# A fitted model's guesses for real and hypothetical materials (not simulated directly)

Calculations on LaScMo₂N₆ (R3c) with ML-r²SCAN, averaged at 300 K, over all directions yield an average effective mass of holes of 1.5 m_0.

With ML-r²SCAN and r²SCAN+rVV10, we obtain for Zn₂InGaSb₂Te₂ (R3m) a static dielectric constant κ of 14.

Calculations on PdPt₃Sc₄O₁₄ (C2/m) with ML-TASK yield a predicted band gap of 1.6 eV.

Calculations on RbCuHgSe₂ (P2/c) with ML-r²SCAN+rVV10 yield a bulk modulus B0 of 21 GPa.

Calculations on amorphous Sr36Hf33Ni21Al10 oxynitride with 15% N with ML-r²SCAN with HSE06's shift (remark: a learned potential made the glass; this method failed a lab check) yield a predicted Eg (Tauc) of 3.9 eV.

Calculations on Ca2Nd4HfSiN8 (P-6m2) with ML-r²SCAN yield an electronic contribution to the dielectric constant of 7.4.

Calculations on Pr₃RhTe₄ (Cc) with ML-r²SCAN yield a me* of 0.7 m_0.

With ML-r²SCAN, we obtain for the (210) Ba₄GeAs₄ surface (P4̄3n) a surface energy σ of 0.6 J/m^2.